A fitted model's guesses for possibly hypothetical materials.

amorphous Ta43Si33Y24 oxide
functional: ML-r²SCAN
remark: a learned potential made the glass
energy of formation: -3.14 eV per atom

amorphous Ga16As6Se61S17
functional: ML-r2SCAN+D3
remark: a learned potential made the glass
energy of formation: -0.18 eV per atom

amorphous As31Sb11Te58
functional: ML-r2SCAN+D3
remark: a learned potential made the glass
energy of formation: 0.09 eV per atom

amorphous Sb11Si18Se46S25
functional: ML-r2SCAN+D3
remark: a learned potential made the glass
energy of formation: -0.33 eV per atom

amorphous (SiO2)0.889(Al2O3)0.111
functional: ML-r²SCAN
remark: a learned potential made the glass
energy of formation: -2.93 eV per atom

amorphous Ga9As26Se6S59
functional: ML-r2SCAN+D3
remark: a learned potential made the glass
energy of formation: -0.15 eV per atom

amorphous Ge16S45Se39
functional: ML-r2SCAN+D3
remark: a learned potential made the glass
energy of formation: -0.06 eV per atom

amorphous (SiO2)0.684(Sc2O3)0.316
functional: ML-r²SCAN
remark: a learned potential made the glass
energy of formation: -3.25 eV per atom

amorphous (Al2O3)0.55(SiO2)0.279(SrO)0.171
functional: ML-r²SCAN
remark: a learned potential made the glass
energy of formation: -3.13 eV per atom

amorphous (Al2O3)0.6(GeO2)0.224(SrO)0.176
functional: ML-r²SCAN
remark: a learned potential made the glass
energy of formation: -2.99 eV per atom

amorphous Se27S73
functional: ML-r2SCAN+D3
remark: a learned potential made the glass
energy of formation: 0.04 eV per atom

amorphous (GeO2)0.701(Y2O3)0.208(Ta2O5)0.052(Al2O3)0.039
functional: ML-r²SCAN
remark: a learned potential made the glass
energy of formation: -2.73 eV per atom